crystal & space group & theory & Abbe number \\
\hline
C12H14CdCl4As2 & P2_1/c & ML-r²SCAN+rVV10 shifted to the HSE06 gap & 22.7 \\
Na2NiSnO4 & C2 & ML-r²SCAN+U shifted to the HSE06 gap & 31.0 \\
SrGeSeO6 & P2 & ML-r²SCAN shifted to the HSE06 gap & 46.9 \\
Ba2BiNbO6 & P2/m & ML-r²SCAN shifted to the HSE06 gap & 16.3 \\
Ba6Al12Si2Bi2O31 & R3 & ML-r²SCAN shifted to the HSE06 gap & 41.6 \\
tin(IV) selenite & Pa-3 & ML-r²SCAN shifted to the HSE06 gap & 36.5 \\
Sr2OAtF & P42/m & ML-r²SCAN shifted to the HSE06 gap + spin-orbit coupling & 19.2 \\
C6H6S4Ga2 & P-1 & ML-r²SCAN+rVV10 shifted to the HSE06 gap & 21.4 \\
Ba6Lu2Ti4O17 & P6_3/mmc & ML-r²SCAN+U shifted to the HSE06 gap & 31.3 \\
BiSb(PO4)2 & Pm & ML-r²SCAN+rVV10 shifted to the HSE06 gap & 32.6 \\
C23H34O3 & P1 & ML-r²SCAN+rVV10 shifted to the HSE06 gap & 42.2 \\
Na2Ta4O11 & Cc & ML-r²SCAN shifted to the HSE06 gap & 28.7 \\